These calculated values have been blurred a little, so none is exact.

Estimated segregation energy (from the interior of In0.5Al0.5As) for As- or P-site Te at the In$_{0.5}$Al$_{0.5}$As-on-InP(001) interface (0.72×10¹⁴ per cm²) (approximate r2SCAN): -0.10 eV.
The unrelaxed work of separation obtained with approximate r²SCAN+rVV10 for ML GeS/HfN(100) (remark: the sheet didn't stay whole) is about 2.2 J/m².
In the case of lanthanum hopping between interstitial positions in rock-salt magnesium oxide (Fm$\bar{3}$m, triply positive) (remark: In r2SCAN a form with the displaced host atom further from the guest, or the host further rearranged, lies up to 0.9 eV below the lowest compact form; The r2SCAN search in 128 sites also met a path whose top is at only about 2.7 eV), the migration barrier (in all three dimensions) from approximate r2SCAN is about 4.5 eV.
According to approximate r²SCAN (VASP, relaxed), the shift of the electron barrier for As for Si in plane 2 (site 1, with 4 Si as neighbours) at a contact of amorphous Ti0.33Si0.67 on Si, sample 1 equals about -0.23 eV.
Question: For a Σ3(112) grain boundary in Mo with O at interstitial site 1 and S at both the roomy and tight substitutional sites (6-fold supercell), what is the segregation energy per defect in approximate r2SCAN? Answer: about -1.54 eV.
The approximate r2SCAN value of the segregation energy at the deepest site for the Bi impurity in Rh at T = 450 K is -1.30 eV.
Approximate r²SCAN+rVV10 | hexagonal AuSn(0001)/L12-ordered CuAu$_3$(111) | work of separation | 1.95 J/m²
Approximate r2SCAN | a lanthanum-on-hafnium substitution paired with an yttrium-on-hafnium substitution ($\mathrm{La_{Hf}}$–$\mathrm{Y_{Hf}}$) in baddeleyite-type hafnium oxide | lowest energy found relative to the nearest pair (charge -2, 4.54 Å apart) | about 0.02 eV
